Values estimated by a neural network for possibly hypothetical materials (not simulated directly):

formula  space group  theory  high-frequency edge of the phonon DOS [cm-1]
sphene (CaTiSiO$_{5}$)  C2/c  ML-r2SCAN meta-GGA  1029
triclinic CsRb$_{2}$P$_{3}$O$_{9}$  P-1  ML-r2SCAN meta-GGA  1291